Estimated by a model fitted to DFT

formula; case; theory; remark; result
ferroelectric orthorhombic hafnia; complex of a Lu substitutional on Hf and a C interstitial; estimated HSE; shallow levels aren't counted; transition level above valence band (-1/-3) 3.94 eV
corundum (aluminum oxide); complex of a K substitutional on Al and a H interstitial; ML-estimated HSE; shallow levels aren't counted; transition level above valence band (+2/+1) 0.37 eV